Estimates, from a fitted model

# ML-estimated phonon thermal conductivity [W/m·K]; ML-estimated formation enthalpy [eV per atom]; ML-estimated shear modulus [GPa]; ML-estimated bulk modulus K [GPa]; ML-estimated room-temperature thermal conductivity [W/(m K)]
Os1 Sn3 | 2.20 -0.06 52 110 10.1
Cd2 Mg1 Sb2 | 0.74 -0.24 16.4 42.8 1.27
AgGa0.54In0.46Te2 | 1.19 -0.31 16.1 38.0 1.25
Co2 Na1 S2 | 4.44 -0.69 27.2 53 3.88
Co1 In1 Nb1 (#216) | 6.3 -0.13 66 159 7.5
LuSi2Pd4 | 2.26 -0.9 55 161 11.7
K1 Sb1 Te2 | 0.69 -0.56 13.2 24.1 0.80
Cl1 In1 Te3 (#148) | 0.73 -0.40 11.2 24.0 0.57
Cd1 Na1 Sn1 | 0.90 -0.19 13.8 30.4 16.1
In1 Te4 | 0.73 -0.18 13.8 29.2 0.58
Al1 Mn1 O2 | 17.9 -2.7 92 177 12.6
Ag3SiP7 | 1.71 -0.13 36.9 72 1.60
InTe0.8S0.2 (#140) | 0.92 -0.42 16.9 31.4 0.70
Cu0.01Bi2S2.97Se0.03 | 0.91 -0.31 19.5 36.9 0.77
As2 Mg2 Yb1 (#164) | 3.97 -1.1 39.1 55 3.57
Bi1 Eu1 Pd1 | 1.85 -0.9 23.6 67 4.82
Si2 Te1 V1 | 10.8 -0.34 44.5 68 13.2
La0.17Co4Sb11.44Sn0.2 | 4.42 -0.18 61 95 5.5
P6 Pd1 Sr1 | 3.30 -0.53 28.1 52 3.00
Nd1 Se8 V6 | 3.86 -1.1 44.0 86 2.30